ML estimates (not first-principles results)

LaTeAsO in P4/nmm by ML-r2SCAN -> predicted E_gap 0.00 eV
TaCaSbO6 in P-31c, trigonal by ML-r2SCAN -> predicted E_gap 3.78 eV
Ti6Sc3Hf2Si7 in P2_1/c, monoclinic by ML-r2SCAN -> predicted E_gap 0.00 eV
Ag6InMg4Ho3 in P2/m, monoclinic by ML-r2SCAN (remark: 4f levels left out) -> predicted E_gap 0.00 eV
GeTeSe in Pmmn by ML-r²SCAN+rVV10 -> predicted E_gap 0.00 eV
ThY3LaRa2S12 in P4_2/nmc, tetragonal by ML-r²SCAN+rVV10 -> predicted E_gap 0.77 eV
Sc4Bi2BaSe10 in P2_1/c, monoclinic by ML-r2SCAN -> predicted E_gap 1.43 eV
GaZnAgSe3 in C222_1, orthorhombic by ML-r²SCAN+rVV10 -> predicted E_gap 1.04 eV